Estimates for ideal, clean interfaces

Calculations on a film of Fm-3m HfC(100) on P63/m Nb3S4(10-10) with ML-predicted r2SCAN+rVV10 yield an ideal work of separation (W_sep) of 1.8 J/m^2.
With ML-predicted r2SCAN+rVV10, we obtain for a film of P63/mcm Y5Ge3(10-10) on I-42d CuInTe2(110) (remark: this method failed a lab check: work of separation) an ideal work of separation (W_sep) of 1.9 J/m^2.
With ML-predicted r2SCAN+rVV10, we obtain for a film of I41md NbP(001) on Fm-3m SrO(100) (remark: this method failed a lab check: work of separation) an ideal work of separation (W_sep) of 1.1 J/m^2.
Calculations on a film of I4/mmm WSi2(101) on P-3m1 Mg3Sb2(10-11) with ML-predicted r2SCAN+rVV10 (remark: this method failed a lab check: work of separation) yield an ideal work of separation (W_sep) of 1.2 J/m^2.
With ML-predicted r2SCAN+rVV10, we obtain for a film of Fm-3m Ir(100) on Fm-3m Au(111) an ideal work of separation (W_sep) of 3.4 J/m^2.
Calculations on a film of P42/mnm IrO2(100) on P6/mmm NbAu2(11-20) with ML-predicted r2SCAN+rVV10 yield an ideal work of separation (W_sep) of 3.7 J/m^2.
With ML-predicted r2SCAN+rVV10, we obtain for Fm-3m Rh(100) on I4/mcm CuAl2(211) an ideal work of separation (W_sep) of 5.3 J/m^2.
Calculations on a film of Pnma IrGe(001) on R-3m KYS2(0001) with ML-predicted r2SCAN+rVV10 (remark: this method failed a lab check: work of separation) yield an ideal work of separation (W_sep) of 0.4 J/m^2.
Calculations on a film of Pnma Sr3GeO(001) on R-3m Cs2O(0001) with ML-predicted r2SCAN+rVV10 yield an ideal work of separation (W_sep) of 0.4 J/m^2.
With ML-predicted r2SCAN+rVV10, we obtain for a film of Im-3m V(100) on Pm-3m YZn(100) an ideal work of separation (W_sep) of 3.3 J/m^2.
With ML-predicted r2SCAN+rVV10, we obtain for a film of P-6m2 TaN(11-20) on I-42d CuInS2(103) (remark: this method failed a lab check: work of separation) an ideal work of separation (W_sep) of 2.7 J/m^2.
Calculations on Fm-3m InTe(100) on F-43m GaSb(100) with ML-predicted r2SCAN+rVV10 (remark: this method failed a lab check: work of separation) yield an ideal work of separation (W_sep) of 0.7 J/m^2.
Calculations on a film of Pm-3n Mo3Ge(100) on P2/c InNbO4(11-1) with ML-predicted r2SCAN+rVV10 (remark: this method failed a lab check: work of separation) yield an ideal work of separation (W_sep) of 1.9 J/m^2.
With ML-predicted r2SCAN+rVV10, we obtain for a film of Fm-3m Cu(110) on P42/nmc HfO2(001) (remark: this method failed a lab check: work of separation) an ideal work of separation (W_sep) of 1.2 J/m^2.
With ML-predicted r2SCAN+rVV10, we obtain for a film of Fm-3m Cu(111) on C2/m Ti8Se3(001) an ideal work of separation (W_sep) of 2.8 J/m^2.
With ML-predicted r2SCAN+rVV10, we obtain for a film of P-6m2 WC(11-20) on Fm-3m RbI(100) (remark: this method failed a lab check: work of separation) an ideal work of separation (W_sep) of 0.8 J/m^2.
With ML-predicted r2SCAN+rVV10, we obtain for a film of Pm-3m TmIn3(110) on P4/nmm Ta2Se(001) an ideal work of separation (W_sep) of 0.9 J/m^2.
With ML-predicted r2SCAN+rVV10, we obtain for I4/mmm Pt2Si(101) on I41/amd CaCrO4(110) (remark: this method failed a lab check: work of separation) an ideal work of separation (W_sep) of 0.6 J/m^2.
With ML-predicted r2SCAN+rVV10, we obtain for Pm-3n Nb3Sn(110) on Fm-3m Pd(100) an ideal work of separation (W_sep) of 5.1 J/m^2.
With ML-predicted r2SCAN+rVV10, we obtain for Fm-3m Th(100) on Cmc21 Rb2Se3(010) (remark: this method failed a lab check: work of separation) an ideal work of separation (W_sep) of 2.1 J/m^2.
Calculations on a film of Pnma Pd3B(001) on P6/mmm SrPd5(10-10) with ML-predicted r2SCAN+rVV10 yield an ideal work of separation (W_sep) of 3.3 J/m^2.
With ML-predicted r2SCAN+rVV10, we obtain for a film of P42/mnm TiO2(100) on I-42d CuInTe2(110) an ideal work of separation (W_sep) of 0.5 J/m^2.
Calculations on a film of P4/mmm Ca3BN3(110) on R-3c TeO3(01-12) with ML-predicted r2SCAN+rVV10 yield an ideal work of separation (W_sep) of 2.8 J/m^2.
Calculations on Fm-3m Rh2P(110) on R-3m YOF(0001) with ML-predicted r2SCAN+rVV10 (remark: this method failed a lab check: work of separation) yield an ideal work of separation (W_sep) of 0.4 J/m^2.